Approximate values: calculated results with some random noise added.

Estimated segregation energy from bulk Ge for substitutional P on Ge or Si sites at the Si₀.₅Ge₀.₅/Ge(001) interface (sheet concentration of 1.55×10¹⁴ atoms/cm²) (remark: the alloy is an ordered stand-in) (approximate HSE06): -0.22 eV.
Approximate r²SCAN predicts the segregation energy from bulk GaN for the hydrogen interstitial at the interface between Al₀.₂₅Ga₀.₇₅N and the GaN(0001) substrate (sheet concentration of 2.85×10¹⁴ atoms/cm²) to be about 0.02 eV.
Question: For Te_Ge or Te_Si at the Si₀.₅Ge₀.₅/Si(110) interface (sheet concentration of 1.19×10¹⁴ atoms/cm²) (remark: the alloy is an ordered stand-in), what is the segregation energy from bulk Si₀.₅Ge₀.₅ in approximate r²SCAN? Answer: about -0.06 eV.
Estimated segregation energy from bulk Si₀.₇₅Ge₀.₂₅ for Sb_Ge or Sb_Si at the Si₀.₇₅Ge₀.₂₅/Si(001) interface (sheet concentration of 0.84×10¹⁴ atoms/cm²) (remark: the alloy is an ordered stand-in) (approximate r²SCAN): about -0.04 eV.
